Surrogate-model predictions

4H-SiC, Cl_C substitution next to a S atom occupying a C site | ML-predicted HSE06 (remark: shallow levels aren't counted) | ε(+4/+3) referenced to the valence band edge 1.08 eV
wurtzite GaN (P63mc), Be at a site normally held by Ga as a nearest neighbour of substitutional Ba on the Ga site | ML-estimated HSE06 (remark: shallow levels aren't counted) | transition level above valence band (+1/0) 0.39 eV
monoclinic HfO2, N_i interstitial beside Na substituting for Hf | ML-estimated HSE06 (remark: shallow levels aren't counted) | ε(-4/-6) above the valence band maximum 4.26 eV
zinc-blende GaAs, 1NN complex of interstitial C with Zr at a site normally held by Ga | estimated HSE06 (remark: shallow levels aren't counted) | transition level above valence band (+1/0) 0.71 eV
β-Si3N4 (P63/m), complex of the P-on-Si substitution and Ta at a site normally held by Si at nearest-neighbour separation | ML-HSE06 (remark: shallow levels aren't counted) | -1/-2 level, VBM-referenced 4.44 eV
diamond cubic Si, V_Si-Fe_i complex | surrogate HSE06 (remark: shallow levels aren't counted) | ε(-1/-2) above the valence band maximum 1.1 eV
rutile SnO2, Mg atom occupying a Sn site paired with substitutional Zn on the Sn sublattice | ML-estimated HSE06 (remark: shallow levels aren't counted) | position of the -1/-2 level above the VBM 1.53 eV
β-Ga2O3, nearest-neighbor pair of molybdenum on the gallium site and an indium atom occupying a gallium site | surrogate HSE06 (remark: shallow levels aren't counted) | ε(+2/+1) − E_V 2.04 eV